Estimated by a model fitted to DFT

[ML-estimated r²SCAN+rVV10] Pm-3m Pd3Sn (110) deposited on P-4m2 Ga2AsP (100) [zincblende (110)] (remark: this method failed a lab check: work of separation): work of separation = 2.2 J/m²
[ML-estimated r²SCAN+rVV10] Cmcm YSi(111) on I4/mmm TiGa3(101): work of separation = 2.3 J/m²
[ML-estimated r²SCAN+rVV10] Imm2 Cu2GeTe3 (010) deposited on Ama2 Sr2GeSe4 (100) (remark: this method failed a lab check: work of separation): work of separation = 0.5 J/m²
[ML-estimated r²SCAN+rVV10] I4_1md NbP (001) deposited on Pm-3m HoRh (110): work of separation = 3.5 J/m²
[ML-estimated r²SCAN+rVV10] P6/mmm YCo5 (11-21) deposited on Immm V3B4 (110): work of separation = 4.3 J/m²
[ML-estimated r²SCAN+rVV10] Fm-3m Ca (110) deposited on P4/mmm TiAl (101): work of separation = 1.6 J/m²
[ML-estimated r²SCAN+rVV10] P6_3/mmc Re (10-10) deposited on Imm2 Cu2SnTe3 (010): work of separation = 2.1 J/m²
[ML-estimated r²SCAN+rVV10] Pm-3m LuPd (110) deposited on Cmcm SrSn (010): work of separation = 1.1 J/m²
[ML-estimated r²SCAN+rVV10] P63/mmc Be(10-11) on I4/mcm Zr2Si(101): work of separation = 3.2 J/m²
[ML-estimated r²SCAN+rVV10] Aem2 Ta3S2 (010) deposited on Cmcm ScGe2 (021): work of separation = 0.6 J/m²
[ML-estimated r²SCAN+rVV10] I4/mmm Ba2ZrO4 (001) deposited on Pm-3m ScF3 (100): work of separation = 0.4 J/m²
[ML-estimated r²SCAN+rVV10] P6/mmm LaCu2 (10-10) deposited on P-4m2 AlInP2 (100) [zincblende (110)] (remark: this method failed a lab check: work of separation): work of separation = 2 J/m²
[ML-estimated r²SCAN+rVV10] P6_3/m Ti3Se4 (10-10) deposited on P-4m2 CdZnTe2 (112) [zincblende (110)] (remark: this method failed a lab check: work of separation): work of separation = 0.7 J/m²
[ML-estimated r²SCAN+rVV10] P6_3/mmc Os (10-10) deposited on P6/mmm LaZn5 (11-21): work of separation = 3.8 J/m²
[ML-estimated r²SCAN+rVV10] P6_222 NbSi2 (0001) deposited on R-3 La4Ti3O12 (0001) (remark: this method failed a lab check: work of separation): work of separation = 1.1 J/m²
[ML-estimated r²SCAN+rVV10] I4_1/amd YSi2 (103) deposited on Pm-3m HoMg (100): work of separation = 2.5 J/m²